Surrogate-model predictions for materials that may not exist (not simulated directly).

We ran ML-r2SCAN on Hf5YAu6 (Immm) and found that its hydrostatic bulk modulus is 139 GPa.
When Sb5ZrRh6 (Cmmm) is calculated with ML-r2SCAN, the hydrostatic bulk modulus is 150 GPa.
When CrPd3Au4 (Immm) is calculated with ML-r2SCAN, the hydrostatic bulk modulus is 161 GPa.
When BaAu2Al (P63/mmc) is calculated with ML-r2SCAN, the hydrostatic bulk modulus is 55 GPa.
We ran ML-r2SCAN on BaPt3Ge (Cmcm) and found that its hydrostatic bulk modulus is 115 GPa.
When KSrFeO3 (Cmce) is calculated with ML-r2SCAN+U, the hydrostatic bulk modulus is 62 GPa.
We ran ML-r2SCAN on C9H7N7 (Pc) and found that its hydrostatic bulk modulus is 16 GPa.
We ran ML-r2SCAN on Zr7CrSe16 (Fmm2) and found that its hydrostatic bulk modulus is 32 GPa.
We ran ML-r2SCAN on Cr2Fe10CoNi13 (P-3m1) and found that its hydrostatic bulk modulus is 189 GPa.
When Mn4As3 (I-43d) is calculated with ML-r2SCAN+rVV10, the hydrostatic bulk modulus is 70 GPa.
We ran ML-r2SCAN+U on SrMg3Co4O12 (R-3) and found that its hydrostatic bulk modulus is 131 GPa.
When Mg3SnF8 (Cm) is calculated with ML-r2SCAN, the hydrostatic bulk modulus is 46 GPa.
We ran ML-r2SCAN on LiCa4Cu2Ag (P2/c) and found that its hydrostatic bulk modulus is 30 GPa.
When AgFe4Sn6 (I-42m) is calculated with ML-r2SCAN, the hydrostatic bulk modulus is 73 GPa.
When NiPdTaTe3 (P21/m) is calculated with ML-r2SCAN+rVV10, the hydrostatic bulk modulus is 33 GPa.
When C5H11LiNO7Te (P21) is calculated with ML-r2SCAN+rVV10, the hydrostatic bulk modulus is 19 GPa.
We ran ML-r2SCAN+rVV10 on C22H32Cs2O16 (P-1) and found that its hydrostatic bulk modulus is 13 GPa.
We ran ML-r2SCAN+rVV10 on Sr5As2S2 (Fmmm) and found that its hydrostatic bulk modulus is 39 GPa.
We ran ML-r2SCAN on PtC2 (R-3m) and found that its hydrostatic bulk modulus is 206 GPa.
When GeF4 (germanium tetrafluoride) (I41/amd) is calculated with ML-r2SCAN, the hydrostatic bulk modulus is 30 GPa.
We ran ML-r2SCAN+U on Ni3Mo2O7 (Immm) and found that its hydrostatic bulk modulus is 190 GPa.
When Zr2V12P7 (P-6) is calculated with ML-r2SCAN, the hydrostatic bulk modulus is 199 GPa.
We ran ML-r2SCAN on W3Cr (I4/mmm) and found that its hydrostatic bulk modulus is 303 GPa.
We ran ML-r2SCAN on Co4Sn5 (Cmcm) and found that its hydrostatic bulk modulus is 104 GPa.